Estimates, from a fitted model

# ML-estimated static dielectric constant ε(0); ML-estimated bulk modulus [GPa]; ML-estimated formation enthalpy [eV/atom]; ML-estimated band gap [electron volts]
Sr2InNb0.95Ta0.05La0.018O6.04 = 25.6 150 -2.95 3.61
CsH₆O₁₄Rh₃S₂ (R3̄m, no. 166) = 6.7 50.0 -1.29 2.66
Ba₄In₃O₁₀Y = 19.3 102 -2.66 3.51
CaCdS₆Se₂ = 10.8 28.9 -0.62 2.17
Cl₇Gd₂K = 8.1 30.1 -2.56 5.54
CaPtO2 = 13.0 132 -1.94 1.39
Nd2HgZrO6 = 23.5 140 -3.11 3.56
Ba2Re2Ni2Ge2O15 = 10.9 71 -2.03 2.54
Al₀.₅Yb₁.₅O₃ = 14.3 165 -3.69 4.53
CuI₂ = 7.9 17.6 -0.23 1.48